ML estimates for materials that may not exist (not calculations):

ML-HSE06 hybrid DFT predicts that the (110) face of iron(III) vanadate (FeVO₄) [I4₁/amd] (from the bulk band edges) has an ionisation energy of 9.0 eV.
ML-r2SCAN+rVV10 predicts that the Tl(0001)/monolayer WSSe (S side down) contact has a work of separation without relaxation of 0.5 J/m^2.
ML-r2SCAN meta-GGA predicts that Hg₂SrS₃ [Cmcm] has an electronic dielectric constant of 6.1.
ML-r2SCAN meta-GGA predicts that Tl2SbF7 [P-1] has a hole effective mass of 4 m_e.
ML-HSE06 hybrid DFT predicts that the (001) face of zinc carbodiimide (ZnCN₂) [P2₁/c] (from the bulk band edges) has an ionisation energy of 6.9 eV.
ML-r2SCAN meta-GGA gives titanium dissolved at low concentration in gold (Au) an impurity solution energy relative to its pure element of -1.2 eV.
ML-r2SCAN meta-GGA predicts that Ca solute in Pd at 750 K has a free energy change per solute atom on segregation from the bulk to grain boundaries of -0.5 eV.
ML-r2SCAN+rVV10 gives I4/mcm CuAl₂(211) deposited on Fm3̄m CaF₂(110) (remark: this method failed a lab check) an ideal work of separation (W_sep) of 0.7 J/m^2.